Output of a DFT surrogate for materials that may not exist

ML-r2SCAN with hybrid band edges run on amorphous B0.5Si0.5O0.39N0.91 on InGaAs2 (remark: a learned potential made the glass; this method failed a lab check) finished: conduction band offset (B0.5Si0.5O0.39N0.91 relative to InGaAs2) = 3.75 eV
ML-HSE06 hybrid DFT run on enstatite (magnesium metasilicate) finished: clamped-ion dielectric permittivity ε(∞) = 2.63
ML-r2SCAN meta-GGA run on Ho3Ag2Ga4Al2 in P-3m1 finished: unscreened plasma frequency = 3.38 eV
ML-r2SCAN with HSE06 band edges run on Pd3P on 6H-SiC(0001) (remark: this method failed a lab check) finished: n-type Schottky barrier = 1.25 eV